Machine-learning estimates, not calculations

Substitutional scandium on the zinc sublattice beside copper in place of one zinc atom in wurtzite ZnO was studied in ML-predicted HSE06, where its binding energy with pair and constituents neutral equals 0.4 eV. Within ML-predicted HSE06, the W_Hf-H_i complex in o-HfO2 in Pca21 (remark: shallow levels aren't counted) is found to have a E(-1/-2) − E_VBM of 4.88 eV. The N_i-Na_i complex in silicon was studied in ML-HSE06, where its binding energy of the +2 complex equals 0.16 eV. A complex of Li substituting for Si and S on the N site in β-Si3N4 was studied in estimated HSE06, where its binding energy associated with Li_Si(-3) + S_N(+1) → Li_Si–S_N(-2) equals 3.09 eV.